ML estimates for known or invented materials (not simulated directly).

- intermetallic LaMg₄Ir (101̄0) (#189): ML-r²SCAN E_vac − EF 2.97 eV
- B₂Ba₃O₅S (#123), O vacancy (V_{O}) diffusion, ion charge: -2, path: the easiest: ML-HSE06 on a learned potential's paths migration barrier Em 0.71 eV
- B₄SSc₄Si (#187): ML-r²SCAN ΔEf -1.04 eV atom⁻¹
- AlGaAs₂(110)/Lu₃Si₅ interface: ML-r²SCAN interface energy E_int 0.08 J/m²